Machine-learning estimates, not calculations

According to ML-estimated r²SCAN+rVV10, Si3Ge (110) (P-4m2) [diamond structure (100)] on MoO3 (100) (Pnma) has an ideal work of separation of 2.03 J m-2.
According to ML-estimated r²SCAN+rVV10, Cu2CdGeTe4 (001) (I-42m) on SrTiN2 (001) (P4/nmm) has an ideal work of separation of 0.61 J m-2.
At the ML-estimated r²SCAN+rVV10 level, Cmce Ga(001) on Fd-3m SrPd2(100) shows an ideal work of separation of 2.5 J m-2.
According to ML-estimated r²SCAN+rVV10, PrH2 (110) (Fm-3m) on TiW (110) (Fd-3m) [bcc (110)] has an ideal work of separation of 2.24 J m-2.